Machine-learning estimates, not calculations

| Crystal | System | Method | Migration barrier [eV] |
|---|---|---|---|
| ZrO2 | interstitially diffusing Mo in charge state +6, monoclinic | ML-predicted r2SCAN | 2.29 |